# Neural-network predictions for known or invented materials (not first-principles results)

## PdSc4B [F-43m, no. 216]
ML-r2SCAN results
compression modulus: 89 GPa

## AuSbP2O8 [C2/m, no. 12]
ML-r2SCAN results
compression modulus: 37.6 GPa

## Zr14C10O2N3 [P-6m2]
ML-r2SCAN results
compression modulus: 234 GPa

## TaAs5Zn [P4/mmm]
ML-r2SCAN results
compression modulus: 87 GPa

## Ga8Zn6SnS20 [Fd-3m, no. 227]
ML-r2SCAN results
compression modulus: 84 GPa

## Li5Br2 [C2/m, no. 12]
ML-r2SCAN+rVV10 results
compression modulus: 15.2 GPa

## Ga3AgY2 [P3m1, no. 156]
ML-r2SCAN results
compression modulus: 79 GPa

## CuPdMg [P21/m, no. 11]
ML-r2SCAN results
compression modulus: 112 GPa